Compound & Space group & Method & Effective mass of a hole (m*h) [m0] \\
\hline
LaAgMgTe₃ & P2₁/m & ML-r2SCAN+rVV10 & 0.58 \\
RhBiSe₃ & Pnma & ML-r2SCAN & 0.82 \\
Nd₂Mn₂O₇ & Fd-3m & ML-r2SCAN+U & 2.18 \\
DyYF₆ & P321 & ML-r2SCAN & 5.5 \\
K₄Zr₆Sn₂P₃N₉ & P-3m1 & ML-r2SCAN & 0.60 \\
Co₂PdPuO₆ & C2/m & ML-r2SCAN & 2.85 \\
Ti₃Sn₂V(PO₄)₆ & R3 & ML-r2SCAN+U & 36 \\
Ba₂ThO₄ & Pbam & ML-r2SCAN & 3.22 \\
SiMoTeO₆ & P2₁2₁2 & ML-r2SCAN+U+rVV10 & 3.5 \\
Zn2Hf5O12 & P-1 & ML-r2SCAN & 3.4 \\
Cu₃(SeO₃)₂N₂ & P-1 & ML-r2SCAN & 7.1 \\
Li₄(O₂)F₂ & P6₃/mmc & ML-r2SCAN & 3.5 \\
Cu₂Be₄O₅ & C2 & ML-r2SCAN+U & 2.97 \\
RaSr₅O₆ & C2/m & ML-r2SCAN & 1.60 \\
BaAg2CuV2O8 & P-1 & ML-r2SCAN+U & 7.4 \\
lanthanum oxyorthosilicate & C2/c & ML-r2SCAN+rVV10 & 4.3 \\
Mg₇Ta₃O₂₄ & P1 & ML-r2SCAN+U & 15.3 \\
C4H14ClNbO9 & C2/c & ML-r2SCAN+rVV10 & 15.1 \\
C₁₂H₂₄MnN₆O₈ & P-1 & ML-r2SCAN+rVV10 & 21.6 \\
InNbSe3S & P1 & ML-r2SCAN+rVV10 & 0.89 \\
AgUNbO₆ & P2₁/c & ML-r2SCAN & 5.6 \\
AgCdInSe3 & Cm & ML-r2SCAN+rVV10 & 0.61 \\
C₁₁H₁₄ClNO₂ & P2₁ & ML-r2SCAN+rVV10 & 9.9 \\
Ni4GeF10 & C2/m & ML-r2SCAN+U & 4.6 \\